Surrogate-model predictions

| formula | theory | remark | work of separation [J/m²] |
|---|---|---|---|
| ZrW2 (111) [Fd-3m] grown on Sr2TiO4 (001) [I4/mmm] | ML-estimated r²SCAN+rVV10 | this method failed a lab check: work of separation | 1.44 |
| Ce(001) on WSi2(101) (molybdenum disilicide structure) | ML-estimated r²SCAN+rVV10 | this method has passed no lab check, and failed one on pairs that react | 3.32 |